These calculated values have been blurred a little, so none is exact.

For La on Hf's site next to N on O's site in HfO2 (Pca21) (remark: La_Hf–N_O(+4) has rearranged away from the named sites; La_Hf–N_O(+4) may not be converged), the ε(2+/4+) − E_v expected from approximate PBE0 is about 1.79 eV.
If you need the interface separation energy for rhombohedral Bi2Se3(0001) with a rock-salt TbAs(100) overlayer (remark: this method failed a lab check: work of separation), approximate r2SCAN+rVV10 gives about 0.3 J/m^2.
Our approximate DFT-r2SCAN estimate of the energy change on moving the impurity from the main interface site to the Ga site in the bulk of Al0.5Ga0.5As for B in place of Al or Ga at the interface of Al0.5Ga0.5As on GaAs(001) (1.56×10¹⁴ per cm²) is about 0.14 eV.
The value we adopt for the approximate DFT-HSE06 ε(0/+) − E_v of the Ga_Si–Ni_i center in diamond cubic Si (remark: at or just beyond a band edge in HSE06) is about 0.13 eV.
As for interstitial O at the Si/Si0.75Ge0.25(001) interface (0.83×10¹⁴ atoms/cm²) (remark: the alloy is an ordered stand-in; a nearly equal site gives another shift), the segregation energy relative to bulk silicon with approximate DFT-r2SCAN comes out at about 0.02 eV.
Using approximate DFT-r2SCAN, we find that the lowest calculated energy vs. the NN pair (charge -2, separation 4.27 Å) for the C_O–Ti_Zr center in baddeleyite (ZrO2) is 0.5 eV.
What does approximate DFT-HSE06 give for the metastable ε(-/0) − E_v of the Al_Hf–F_i center in baddeleyite-type HfO2 (remark: Al_Hf–F_i(0) can rearrange into a lower defect; Al_Hf–F_i can rearrange into a lower defect)? about 2.50 eV.
The approximate r2SCAN (VASP, relaxed) n-SBH change for Sb for Si in plane 1 (site 4, with 1 Pt and 3 Si as neighbours) at a contact of amorphous Pt0.50Si0.50 on Si, sample 1 is about -0.15 eV.
Modelling the Mo Σ13(134) GB + O_i (site 1) with approximate r2SCAN (VASP, on a learned potential's structure, cutoff ev: 450, mesh ang: 32, semicore: True), one finds that the segregation energy normalized by the number of defects is about -2.23 eV.
We report the approximate DFT-r2SCAN E_bind of the vacancy-impurity complex (attractive if > 0) for Cr migration by the vacancy mechanism in Rh (Fm-3m, fcc, on Rh's site, paired with a vacancy of Rh) as about -0.07 eV.
The entry for La on Zr's site next to Mg on Zr's site in monoclinic ZrO2 (P21/c) (remark: the host may rearrange around La_Zr–Mg_Zr(0); the host may rearrange around La_Zr–Mg_Zr(-1)) records the approximate PBE0 ε(-/0) − E_v as 1.03 eV.
Result for the amorphous Al2O3/crystalline HfNb interface (remark: a learned potential made the glass; doubtful), approximate r2SCAN with HSE06 band edges level, p-type SBH: 5.04 eV.
Note that the approximate DFT-HSE06 ε(+/2+) − E_v for the La_Hf–H_i center in m-HfO2 (remark: the host may rearrange around La_Hf–H_i(+2)) is about 0.14 eV.
Within the approximate DFT-r2SCAN approximation, the diffusional activation energy for diffusion of the Co_Ni-V_Ni complex in fcc Ni (No. 225) takes the value 2.63 eV.
